Surrogate-model predictions

## 4H-silicon carbide in P63mc, N–Re complex (NC–ReSi)
ML-predicted HSE results
remark: shallow levels aren't counted
(+/0) CTL below the CBM: 1.23 eV